Surrogate-model predictions for known or invented materials:

## Ag5GaBr8 (silver gallium bromide) in #119
ML-r2SCAN+rVV10 results
CB1–CB2 separation: 1.67 eV

## Tl2SnSe3 (thallium tin selenide) in #2
ML-r2SCAN+rVV10 shifted to the HSE06 gap results
lowest photon energy with direct absorption coefficient α_dir ≥ 1 μm⁻¹: 1.80 eV